# Predictions of a model fitted to DFT

formula; method; remark; metal gate effective work function [eV]
Al₃Ba electrode on a-HfO₂; ML-r2SCAN; "a learned potential made the glass; this method failed a lab check"; 3.29
crystalline Lu electrode on a-Al₂O₃; ML-r2SCAN; "a learned potential made the glass; this method failed a lab check"; 3.32
crystalline Pd₃Ir electrode on a-HfO₂, interfacial oxygen 7 nm⁻²; ML-r2SCAN; "a learned potential made the glass; this method failed a lab check"; 6.24
RuW electrode on a-ZrO₂, interfacial oxygen 7 nm⁻²; ML-r2SCAN; "a learned potential made the glass; this method failed a lab check"; 4.81
Ba₃Ti electrode on a-Al₂O₃; ML-r2SCAN; "a learned potential made the glass; this method failed a lab check"; 3.27
Ru₃Mn electrode on a-Al₂O₃; ML-r2SCAN; "a learned potential made the glass; this method failed a lab check"; 4.45
crystalline HfTaN₂ electrode on a-HfSiO₄; ML-r2SCAN; "a learned potential made the glass; this method failed a lab check"; 4.67
AlLa on amorphous HfSiO4 with 4.5 O/nm² between them; ML-r2SCAN; "a learned potential made the glass; this method failed a lab check"; 3.66
crystalline MoScC₂ electrode on a-SiO₂; ML-r2SCAN; "a learned potential made the glass; this method failed a lab check"; 3.88
largely disordered CdPt electrode on a-HfO₂, interfacial oxygen 7 nm⁻²; ML-r2SCAN; "a learned potential made the glass; this method failed a lab check"; 5.71
crystalline Si₃HfN₄ electrode on a-Al₂O₃, interfacial oxygen 4.5 nm⁻²; ML-r2SCAN; "a learned potential made the glass; this method failed a lab check"; 4.24
Mo₃Ru electrode on a-HfO₂; ML-r2SCAN; "a learned potential made the glass; this method failed a lab check"; 3.93
V₃Sc electrode on a-ZrO₂; ML-r2SCAN; "a learned potential made the glass; this method failed a lab check"; 3.66
Be₃Hf electrode on a-HfSiO₄; ML-r2SCAN; "a learned potential made the glass; this method failed a lab check"; 3.93
crystalline Ru₃Pt electrode on a-ZrO₂; ML-r2SCAN; "a learned potential made the glass; this method failed a lab check"; 4.75
crystalline Zr₃MoN₄ electrode on a-HfO₂; ML-r2SCAN; "a learned potential made the glass; this method failed a lab check"; 3.48